To the reader: each result here is what a machine-learned model estimates the named functional would give, not a calculation or measurement. Some random noise has been added.

Next is a Sc-on-Mo substitution adjacent to interstitial Mo in 2H-molybdenum disulfide (P63/mmc), where ML-predicted HSE06 puts the pair binding energy for neutral pair from neutral constituents (positive = bound) at 1.3 eV.
For interstitial S added to a complex of one vacancy and one C on adjoining lattice sites in germanium, the ML-predicted HSE06 interstitial binding energy (relative to the existing neutral cluster and a distant neutral interstitial, positive if bound) is 3.60 eV.
As for the interface between Ag (111) and Nb₂O₅ (111) containing O at 3.0 atoms per nm² (remark: not checked against measurements), the work of separation after relaxation with ML-predicted r2SCAN comes out at 0.9 J m⁻².
Question: For an extra B atom between lattice sites at the plane of contact between HfGe (FeB type) and Si (001) (remark: an idealized interface), what is the solute segregation energy (energy with the dopant at its preferred interface site less that with it in the semiconductor) in ML-predicted r2SCAN? Answer: about -4.9 eV.
Estimated work of separation after relaxation for the Au (001)/β-gallia-type Ga₂O₃ (010) junction incorporating 0.56 ML of F (remark: not checked against measurements) (ML-predicted r2SCAN): 1.5 J m⁻².
ML-predicted r2SCAN puts the segregation energy (final minus initial energy as the dopant leaves the semiconductor interior for the best interface site) for interstitial Ta located at the Si (110)/Ta₅B₆ (relaxed from COD 1511648) boundary (remark: an idealized interface) at -1.98 eV.
We consider a film of Sr (111) on Al-terminated V₂AlC (0001) with O at a coverage of 0.71 ML at the interface (remark: this method has passed no lab check, and failed one on pairs that react), for which the ML-predicted r²SCAN+rVV10 work of separation is about 0.9 J m⁻².
The interface segregation energy (lowest-energy interface site minus semiconductor bulk site) obtained with ML-predicted r2SCAN for substitutional Al on the Si site placed at the Ta₂B-on-Si (110) interface (remark: an idealized interface) is about -0.83 eV.
For a complex of a B-for-Al substitution and a Si-for-Al substitution (BAl–SiAl) in rhombohedral perovskite LaAlO3, the binding energy (positive if they attract) (between neutral defects) expected from ML-predicted HSE06 is 1.6 eV.
The ML-predicted r2SCAN prediction for the interface segregation energy (referenced to the dopant inside the semiconductor, negative if the best interface site attracts it) of the S_Si substitutional defect sitting between the Sr₅Si₃ film and the SiGe (001) surface (remark: an idealized interface) is -4.5 eV.
With the ML-predicted HSE06 functional, the binding energy (positive if they attract) (between neutral defects) for the (Fᵢ + Ptᵢ) complex in zincblende SiGe (ordered alloy) works out to 1.6 eV.
